Estimates for ideal, clean interfaces

MgO(100)/Bi₂TeO₆(110); ML-r2SCAN+rVV10; work of separation W_sep: 0.88 J m-2
VIr₃(110)/Li₂AgSb(110); ML-r2SCAN+rVV10 (remark: this method failed a lab check: work of separation); work of separation W_sep: 3.02 J m-2
Cu(111)/Mg₂Si(110); ML-r2SCAN+rVV10 (remark: this method failed a lab check: work of separation); work of separation W_sep: 2.3 J m-2
Ru(0001)/NaN₃(011̄2); ML-r2SCAN+rVV10 (remark: this method failed a lab check: work of separation); work of separation W_sep: 0.74 J m-2